{"formula": "amorphous Se40Te27As24Si9", "xc": "an ML model of a learned potential", "density (d) [g/cm3]": 4.40}
{"formula": "Ir7YSr24O48", "sg": "P-1, no. 2", "xc": "ML-r²SCAN", "ΔEf [eV/atom]": -2.32}